Machine-learning estimates, not calculations

alpha-quartz silica (P3221, no. 154), O–Be defect pair (O_{i}–Be_{Si}) by surrogate HSE -> pairing energy (positive means attraction) for E_F at midgap 1.3 eV
wurtzite aluminum nitride (P63mc, no. 186), In–C defect pair (In_{Al}–C_{Al}) by estimated HSE -> pairing energy (positive means attraction) for C_{Al} (q = +2) + In_{Al} (q = 0) → (C_{Al}-In_{Al}) (q = +2) 0.29 eV